Values estimated by a neural network (not calculations)

[ML-r2SCAN+rVV10] Fm-3m K2PdCl6(111) on P4/nmm AgLaOS(001) (remark: this method failed a lab check): work of interfacial separation = 0.81 J/m²
[ML-r2SCAN+rVV10] BaSnO3(110) on Cu2HgSiTe4(110) (remark: this method failed a lab check): work of interfacial separation = 0.89 J/m²